Estimates, from a fitted model

# ML-estimated Knoop hardness [GPa]; ML-estimated Young's modulus [GPa]; ML-estimated volume per atom [Å³ per atom]; ML-estimated formation enthalpy per atom [eV/at.]; ML-estimated volume modulus [GPa]
VBO4 [I41/amd], 12.4 172 10.0 -2.45 108
YAg0.9Sm0.1Ge, 4.26 131 21 -0.72 89
BeFe0.4Ga0.6, 7.7 223 10.6 -0.14 129
ErMn1.96Ni0.04Si2, 5.1 193 15.7 -0.59 119
Li3W2, 2.36 71 16.9 0.18 55
Eu2BaN2, 3.36 71 23 -1.03 58
Ho6VTe2, 2.62 83 27 -0.72 60
F21Ir2Mg2PSe, 3.33 32.0 13.8 -2.32 20.7
Na2GeAs2S6, 0.74 28.4 24 -0.62 21.4
MgF3, 3.43 85 11.6 -3.01 43.5
Bi2.92Hg0.02Te1.01Se1.384O0.346S0.32, 1.02 48.0 29 -0.33 45.6
Ta0.32V0.68C, 32.3 487 9.9 -0.62 302
Pt3Si, 4.59 183 14.4 -0.59 242
Mn2.66Rh5As0.1B1.9, 6.3 221 12.3 -0.42 214
TaNiC2 [Fm-3m], 15.4 343 9.9 -0.27 263
CuEuSmO3, 6.0 123 15.0 -2.86 103